# Estimates from a network trained on simulations (not calculations)

We ran ML-DFT-r2SCAN on tetragonal BaMg2AuGa in I4mm and found that its minimum unscreened plasma energy over polarizations is 4.0 eV.
When orthorhombic beryllium iodide (BeI2) in Ibam is calculated with ML-r2SCAN+rVV10 shifted to the HSE06 gap, the absorption threshold for vertical transitions at α = 1 μm⁻¹ is 5.4 eV.
We ran ML-DFT-HSE06 on orthorhombic C3H10Cr2N2S2 in Pmc21 and found that its n_max − n_min is 0.26.
We ran ML-r2SCAN+rVV10 shifted to the HSE06 gap on monoclinic K2GeOS2 in C2/m and found that its absorption threshold for vertical transitions at α = 10 μm⁻¹ is 5.0 eV.